Gd3GaCl4O4 in P1; ML-r²SCAN+rVV10; effective mass of electrons: 11 m_0
C₆H₈Cl₈N₄Pt in Pnnm; ML-hybrid DFT (HSE06); estimated band gap: 3.2 eV
a-Si-B-O-N (cation ratio Si:B = 88:12, N/(N+O) = 0.47); ML-r²SCAN+rVV10 (remark: a learned potential made the glass); E-modulus: 142 GPa
In₂NiRuO₆ in P2₁/c, neutral O-site vacancy, O-rich conditions; ML-r²SCAN+U; E_f: 3.7 eV
junction between In₀.₄₃₇₅Al₀.₁₈₇₅Ga₀.₃₇₅P and Al₀.₁₈₇₅Ga₀.₈₁₂₅As₀.₃₁₂₅P₀.₆₈₇₅, pseudomorphic on GaP(110); ML-HSE06 + SOC (remark: this method failed a lab check); conduction band step from In₀.₄₃₇₅Al₀.₁₈₇₅Ga₀.₃₇₅P to Al₀.₁₈₇₅Ga₀.₈₁₂₅As₀.₃₁₂₅P₀.₆₈₇₅: 0.2 eV
KYSrWO6 in P21, neutral O vacancy, O-rich; ML-DFT (r2SCAN); E_f: 6.1 eV
BaRh₃ in R3̄m; ML-DFT (r2SCAN); plasma energy ħω_p: 3.1 eV
Au(111)/rock salt-structured LiF(001); ML-r²SCAN+rVV10 (remark: this method failed a lab check); work of separation: 0.4 J m-2
TiW(110) [bcc (110)]/InGaN₂(110) [wurtzite (10-10)] contact; ML-r²SCAN+rVV10 with HSE06 band edges (remark: this method failed a lab check); ΦBn: -0.3 eV
two-layer Th₃RhS₈; ML-r²SCAN+rVV10 (remark: this method failed a lab check); work of separation: 0.36 J m-2
ZrMo₄(110) slab in I4/m; ML-RPBE; adsorption energy of atomic oxygen at the GGA-RPBE level: -1.9 eV
Er₃MnRu₂ in P4/mmm; ML-DFT (r2SCAN) (remark: 4f levels left out); estimated band gap: 0.0 eV